Estimates, from a fitted model

Columns: ML-estimated C11 [gigapascals]; ML-estimated coefficient of linear thermal expansion [ppm/K]; ML-estimated formation enthalpy [eV/atom]; ML-estimated Debye temperature [K]; ML-estimated bulk modulus [GPa]
Co1 Mn2 = 190, 13.6, -0.12, 440, 131
F (elemental fluorine) = 6.3, 44.1, -0.22, 160, 4.01
Ti0.9Si0.1Se2 = 110, 17.2, -1.2, 230, 38.1
Zr3As7 = 210, 11.0, -0.9, 370, 119
Br1 Li1 O3 = 67, 43.2, -0.74, 320, 30.4
Ga0.75Al0.25Sb = 90, 6.3, -0.24, 280, 56
NdYbP2O8 = 240, 7.2, -3.3, 470, 130
V0.5278Ti0.2262Zr0.274Al0.972 = 210, 10.1, -0.41, 530, 126
EuTe0.9Ta0.1O3 = 140, 11.3, -2.4, 310, 87
CaClF0.26H0.74 = 100, 23.6, -2.2, 380, 46.1
Ga1 Ru1 Te2 = 110, 8.8, -0.44, 220, 67
EuAl0.82Ga3.18 = 100, 17.2, -0.48, 270, 57
Pr0.9Nd0.1Fe2 = 100, 11.7, -0.02, 240, 78
Hf0.5Y0.5O1.909 = 320, 8.8, -3.9, 510, 174
Lu6 O12 S1 = 250, 9.5, -3.5, 390, 158
ReGe12 = 150, 13.0, 0.02, 340, 89
F8 In2 Zn1 = 130, 16.1, -2.7, 330, 64
Al2 Lu3 Mn3 Si1 = 160, 11.9, -0.49, 320, 88
Re8 Ti1 = 520, 6.3, -0.08, 350, 337
Be2 Ge1 S4 = 110, 8.5, -0.9, 450, 71
BaSiPt0.99Pd0.01 = 110, 11.1, -1.0, 230, 85
ScGa0.05Fe0.95O3 = 310, 8.8, -2.8, 600, 192
Nb1 Ni1 Ta1 = 320, 8.3, -0.19, 320, 218
Ca3.34Dy0.66Bi3 = 90, 16.2, -1.0, 190, 41.0